Crystal, Space group, Case, Theory, Diffusion energy barrier [eV]
Rh2O3(II)-type gallium oxide, -, "oxygen vacancy (V_O) diffusion, ion charge: -2, path: the easiest", ML-r2SCAN on a learned potential's paths, 1.1
AlCN2, Pna21, "Al migration by the interstitial mechanism, charge: 2, path: the easiest", ML-r2SCAN on a learned potential's paths, 0.9
Cs1 F6 Mo1 V1, #74, "cesium vacancy (v_Cs) diffusion, ion charge: 2, path: the easiest", ML-r2SCAN on a learned potential's paths, 0.9
wurtzite-derived Zn3MoN4, -, "diffusion of interstitial zinc, ion charge: 2, path: the easiest", ML-HSE06 on a learned potential's paths, 0.3
MgCoGa2, Pma2, "Mg migration by the interstitial mechanism, path: the easiest", ML-HSE06 on a learned potential's paths, 0.3
C5H6O2N2, #72, "nitrogen vacancy (V_N) diffusion, ion charge: 1, path: the easiest", ML-HSE06 on a learned potential's paths, 1.2
Ag1 Co1 Se2, #11, "selenium vacancy (V_Se) diffusion, path: the easiest", ML-r2SCAN+rVV10 on a learned potential's paths, 1.3
Nb1 Pd1 Ti2, #123, "diffusion of interstitial niobium, path: the easiest", ML-r2SCAN on a learned potential's paths, 0.3
Au8 In1 S3 Sc7 Se21, #2, "diffusion of interstitial scandium, ion charge: 3, path: the easiest", ML-r2SCAN on a learned potential's paths, 1.4
α-BBO, -, "boron vacancy (V_B) diffusion, ion charge: 2, path: the easiest", ML-r2SCAN on a learned potential's paths, 1.2
AgGaSe2, I-42d, "Ag migration by the interstitial mechanism, charge: 1, path: the easiest", ML-HSE06 on a learned potential's paths, 0.0
In1 O6 Si2 V1, #15, "indium vacancy (v_In) diffusion, ion charge: 1, path: the easiest", ML-HSE06 on a learned potential's paths, 0.9
Ge1 Li2 Se3, #9, "diffusion of interstitial lithium, ion charge: 1, path: the easiest", ML-HSE06 on a learned potential's paths, 0.2
In7GaAs8, F-43m, "In migration by the interstitial mechanism, charge: 3, path: the easiest", ML-HSE06 on a learned potential's paths, 0.9
Pt2 Zr1, #194, "diffusion of interstitial platinum, path: the easiest", ML-r2SCAN on a learned potential's paths, 0.9
CdMnHf2O7, Cmcm, "Cd migration by the vacancy mechanism, charge: 3, path: the easiest", ML-HSE06 on a learned potential's paths, 1.9
antimony tetroxide, #62, "oxygen vacancy (V_O) diffusion, path: the easiest", ML-r2SCAN+U on a learned potential's paths, 0.5
Ge1 Sc1 Ta6, #210, "scandium vacancy (V_Sc) diffusion, path: the easiest", ML-r2SCAN on a learned potential's paths, 1.2
Sr7Sc4Ni6O16, I41/amd, "Ni migration by the interstitial mechanism, charge: 1, path: the easiest", ML-HSE06 on a learned potential's paths, 1.0
Al2 S3 Tb1 Te3 Tl1 Zn1, #63, "diffusion of interstitial zinc, ion charge: 1, path: the easiest", ML-HSE06 on a learned potential's paths, 0.6
Y2Ag7O2IBr7Cl, I4mm, "Ag migration by the vacancy mechanism, charge: 2, path: the easiest", ML-HSE06 on a learned potential's paths, 0.1
Br1 Lu1 O3 Ti1, #12, "oxygen vacancy (V_O) diffusion, ion charge: -2, path: the easiest", ML-r2SCAN on a learned potential's paths, 0.6
Mg1 Se3 Sr2, #62, "magnesium vacancy (V_Mg) diffusion, ion charge: 2, path: the easiest", ML-r2SCAN on a learned potential's paths, 1.6
lanthanum borate, #62, "lanthanum vacancy (V_La) diffusion, ion charge: 3, path: the easiest", ML-HSE06 on a learned potential's paths, 2.9